CsMoTcO7 (Pmn21, orthorhombic), Mo_{i} | ML-r2SCAN with HSE06 band edges (remark: further charges may be stable) | (+/0) thermodynamic transition level above the valence band edge 3.53 eV
kesterite Cu2BeSnSe4, O_{i} | an ML model of the study of a defect (r2SCAN, against HSE06's band edges) (remark: further charges may be stable) | E_f(defect) at EF = (EV + EC)/2 for the most favorable chemical potentials 3.18 eV
PdGa2Ag(010) surface (Cmmm, orthorhombic) | ML-r²SCAN | surface energy γ 0.87 J m⁻²
WNi4 on a Si(111) substrate, with Be segregated at the interface | ML-r²SCAN | energy per unit interface area -0.53 J m⁻²
CaB2C2 (I4/mcm, tetragonal), Va_{Ca} | ML-HSE06 (remark: further charges may be stable) | (0/-) thermodynamic transition level above the valence band edge 0.00 eV
Hf2As (P31m) | ML-PBEsol | estimated Eg 0.00 eV
Nb5V5Zn2In3C5 (P63mc, hexagonal) | ML-r²SCAN | ΔEf -0.48 eV/atom
BiGaTeO6 (P312, trigonal), Si_{Ga} | ML-r2SCAN with HSE06 band edges (remark: further charges may be stable) | (+/0) thermodynamic transition level above the valence band edge 2.95 eV
Cs8AuTl3In5Ga3 (R3c, rhombohedral) | ML-DD-r2SCANH with spin-orbit coupling | estimated Eg 1.13 eV
Ca2Cu2GaAlO7 (Ima2, orthorhombic) | ML-HSE06 | estimated Eg 3.30 eV
ZnScO2 (P-4m2, tetragonal) | ML-r²SCAN | average linear thermal expansivity at T = 300 K 6.6 ppm/°C
In8Ga16AsP23 (Pm, monoclinic) | ML-HSE06 | estimated Eg 1.93 eV
Ni4P6ON12 (I-43m, cubic) | ML-r²SCAN | CBM effective mass 5.3 mₑ
MgBe2O3 (Cc), O vacancy | ML-HSE06 (remark: further charges may be stable) | (+/0) thermodynamic transition level above the valence band edge 3.86 eV
KTaO3/LaScO3, strained to SrTiO3 (001) | an ML model of a dielectric-dependent hybrid with spin–orbit coupling (remark: this method failed a lab check) | conduction band lineup (LaScO3 measured from KTaO3) 2.69 eV
HfAu3Al2(20-21) surface (P6/mmm, hexagonal) | ML-r²SCAN | work function φ 4.46 eV
Sr4La12Y4IrRh3 (I4/m, tetragonal) | ML-PBEsol | compression modulus 27.2 GPa
ZnAlAsS(100) surface (Cc, monoclinic), from the bulk band edges | ML-r²SCAN | ionization energy 5.78 eV
VSiZn (P4/nmm, tetragonal) | ML-r²SCAN | plasma frequency ωp 3.34 eV
CaBi2TiO6 (R3, rhombohedral), 300 K | ML-r²SCAN | monoisotopic lattice thermal conductivity 1.75 W/(m K)
SrCa2Ag6 (P6/mmm) | ML-r²SCAN | estimated Eg 0.00 eV
bcc Mo, dilute Au solute | ML-r²SCAN | enthalpy of dissolution of the solute from its elemental form 1.25 eV
Bi4Ta2O11 (P-1, triclinic) | ML-HSE06 | estimated Eg 4.05 eV
Ga impurity in Cu at T = 650 K | ML-r²SCAN | free energy change per solute atom on segregation from the bulk to grain boundaries -0.23 eV
Cd impurity in Cu at T = 500 K | ML-r²SCAN | free energy change per solute atom on segregation from the bulk to grain boundaries -0.51 eV
CdNb2O6 (P-31m) | ML-r²SCAN (remark: without LO-TO splitting) | highest-frequency Γ mode without LO–TO splitting 755 cm^-1
Sc4Mg3Bi(11-2) surface (C2/m, monoclinic) | an ML model of the study of adsorption in HSE06+D4 (starting from r2SCAN's structures) | energy of adsorption of CO from the D4-corrected HSE06 hybrid functional -3.13 eV
Hf3SnO8(130) surface (Immm, orthorhombic) | ML-r²SCAN | ionization energy 7.21 eV
YRb4P2(101) surface (P42/mnm, tetragonal) | an ML model of the study of adsorption in HSE06 (starting from r2SCAN's structures) | energy of oxygen adsorption with the Heyd–Scuseria–Ernzerhof (HSE06) functional -1.62 eV
B14H6AgN7O3 (Cm, monoclinic) | ML-r2SCAN+rVV10 | compression modulus 50.8 GPa
Ca3Au2Bi2(061) surface (Cmmm, orthorhombic) | ML-r2SCAN+rVV10 | surface energy γ 0.74 J m⁻²
P6322 BaAl2O4(0001) contacted by P-62m TaN(10-10) | ML-r2SCAN+rVV10 with HSE06 band edges (remark: this method failed a lab check) | Schottky barrier Φn 1.03 eV